# Estimates from a network trained on simulations (not simulated directly)

monoclinic Mg12VIn3Cu4 (space group C2/c) was studied in ML-DFT (r2SCAN), where its −Re(ε)/Im(ε) at a wavelength of 633 nm equals 0.77.

Within ML-DFT (r2SCAN), orthorhombic Y3Tl5 (space group Cmcm) is found to have a −Re(ε)/Im(ε) at a wavelength of 633 nm of 0.26.